Machine-learning estimates, not calculations

crystal; functional; remark; result
I4/mmm ZrH2(101) on P63/mmc MgMoN2(0001); estimated r2SCAN+rVV10; this method failed a lab check: work of separation; work of separation (WoS) 1.65 J/m²
V2C(010)/Na2S(110) interface; estimated r2SCAN+rVV10; this method failed a lab check: work of separation; work of separation (WoS) 1.44 J/m²
Ti5Al2C3(0001)/Ni2B(101) interface; estimated r2SCAN+rVV10; -; work of separation (WoS) 4.97 J/m²
MgCO3(10-14)/SrAgP(0001) interface; estimated r2SCAN+rVV10; -; work of separation (WoS) 0.74 J/m²
ScS(100)/SiO2(001) (I-42d) interface; estimated r2SCAN+rVV10; this method failed a lab check: work of separation; work of separation (WoS) 1.36 J/m²
PrPt2(110)/YPtSb(110) interface; estimated r2SCAN+rVV10; this method failed a lab check: work of separation; work of separation (WoS) 2.44 J/m²
I41/amd Sn(110) on Im-3m Nb(100); estimated r2SCAN+rVV10; -; work of separation (WoS) 3.25 J/m²
RuAl(110) on Ta-ended TaN(0001) (tungsten carbide structure); estimated r2SCAN+rVV10; this method has passed no lab check, and failed one on pairs that react; interfacial cleavage energy 5.59 J/m²
Pm-3m BaMoO3(100) on I41/amd YSi2(001); estimated r2SCAN+rVV10; -; work of separation (WoS) 2.37 J/m²
NbSi2(11−21) with a Zr(0001) overlayer; estimated r2SCAN+rVV10; this method has passed no lab check, and failed one on pairs that react; interfacial cleavage energy 4.22 J/m²
W(110) on VC(001) (rock salt structure); estimated r2SCAN+rVV10; this method has passed no lab check, and failed one on pairs that react; interfacial cleavage energy 4.26 J/m²
TaSi2(0001)/KErTe2(10-11) interface; estimated r2SCAN+rVV10; this method failed a lab check: work of separation; work of separation (WoS) 0.85 J/m²
Im-3m Cr(100) on P21/m TaS3(10-2); estimated r2SCAN+rVV10; -; work of separation (WoS) 2.32 J/m²
Pm-3m PrHg(110) on Fm-3m InTe(111); estimated r2SCAN+rVV10; -; work of separation (WoS) 1.56 J/m²
LiOH(001)/CuGaS2(101) interface; estimated r2SCAN+rVV10; -; work of separation (WoS) 0.2 J/m²
Ni3C(10-14)/HfC(100) interface; estimated r2SCAN+rVV10; -; work of separation (WoS) 3.45 J/m²
PaN(100)/Zr5Te6(11-20) interface; estimated r2SCAN+rVV10; -; work of separation (WoS) 2.07 J/m²
Ti2GaC(0001)/Ba3Nb2O8(0001) interface; estimated r2SCAN+rVV10; this method failed a lab check: work of separation; work of separation (WoS) 1.09 J/m²
PtGe(001)/Sn2S3(001) interface; estimated r2SCAN+rVV10; this method failed a lab check: work of separation; work of separation (WoS) 0.63 J/m²
perovskite CaSnO3(001)/tetragonal BaTiO3(110) interface; estimated r2SCAN+rVV10; -; work of separation (WoS) 2.85 J/m²
Nb2C(100)/DyH2(110) interface; estimated r2SCAN+rVV10; -; work of separation (WoS) 2.72 J/m²
HoMg(100)/ErMg(111) interface; estimated r2SCAN+rVV10; -; work of separation (WoS) 2.13 J/m²
P-6m2 WC(10-10) on P63/mmc Os(10-11); estimated r2SCAN+rVV10; -; work of separation (WoS) 5.56 J/m²
PaAs(100)/Y3Ge5(011) interface; estimated r2SCAN+rVV10; -; work of separation (WoS) 1.56 J/m²
P6/mmm LaZn5(0001) on R-3m KPrTe2(0001); estimated r2SCAN+rVV10; this method failed a lab check: work of separation; work of separation (WoS) 0.49 J/m²
Cmce CoGe2(110) on Fm-3m Ni(110); estimated r2SCAN+rVV10; -; work of separation (WoS) 4 J/m²
FeNi(101)/ZrRu(100) interface; estimated r2SCAN+rVV10; -; work of separation (WoS) 4.13 J/m²
R-3m PdCoO2(01-15) on P42/mnm SnO2(101); estimated r2SCAN+rVV10; this method failed a lab check: work of separation; work of separation (WoS) 1.79 J/m²
Pd2B(101)/Cu3NbS4(110) interface; estimated r2SCAN+rVV10; this method failed a lab check: work of separation; work of separation (WoS) 1.23 J/m²
R-3m Ba3V2O8(0001) on P2/c NiWO4(120); estimated r2SCAN+rVV10; -; work of separation (WoS) 0.97 J/m²
CoSi(110)/KI(110) interface; estimated r2SCAN+rVV10; this method failed a lab check: work of separation; work of separation (WoS) 0.38 J/m²
LaSe(100)/CaCl2(010) interface; estimated r2SCAN+rVV10; this method failed a lab check: work of separation; work of separation (WoS) 0.36 J/m²